Surrogate-model predictions

We ran estimated r2SCAN+rVV10 on the Pnma Co2Si(101)/R-3m CdCl2(0001) interface (remark: this method failed a lab check: work of separation) and found that its separation work is 0.5 J/m2.

We ran estimated r2SCAN+rVV10 on Fm-3m Cu(100) on I4/mmm VNi3(112) and found that its separation work is 3.9 J/m2.

When the P6_3/mcm Hf5Si3(0001)/Im-3m Mo(111) interface is calculated with estimated r2SCAN+rVV10, the separation work is 5.3 J/m2.

We ran estimated r2SCAN+rVV10 on the F-43m NiMnSb(110)/Im-3m Ta(100) interface and found that its separation work is 3.5 J/m2.

When Pnma Co2Si(001) on Pm-3m NiAl(110) is calculated with estimated r2SCAN+rVV10, the separation work is 3.4 J/m2.

We ran estimated r2SCAN+rVV10 on the R-3m SmSI(0001)/P4mm BaTiO3(100) interface and found that its separation work is 0.4 J/m2.

We ran estimated r2SCAN+rVV10 on Sb(0001) on VN(001) (rock salt structure) (remark: this method has passed no lab check, and failed one on pairs that react) and found that its ideal work of separation (W_sep) is 0.8 J/m2.

When Im-3m Mo(110) on Pm-3m LaPb3(110) is calculated with estimated r2SCAN+rVV10, the separation work is 2.4 J/m2.

We ran estimated r2SCAN+rVV10 on R3c BiFeO3(11-20) on F-43m TmNiSb(110) and found that its separation work is 2.3 J/m2.

When the P-42_1c Pd4S(100)/P-43m Cu3VS4(110) interface is calculated with estimated r2SCAN+rVV10 (remark: this method failed a lab check: work of separation), the separation work is 1.8 J/m2.

When Pm-3m TlBr(110) on P63/mmc MoS2(0001) is calculated with estimated r2SCAN+rVV10, the separation work is 0.3 J/m2.

We ran estimated r2SCAN+rVV10 on the Fd-3m LaRh2(110)/P6_322 Ni3N(10-11) interface and found that its separation work is 3.5 J/m2.